Ba4In3AgRh4 (space group Pm) was studied in ML-r²SCAN+rVV10, where its formation energy per atom equals -0.41 eV/atom.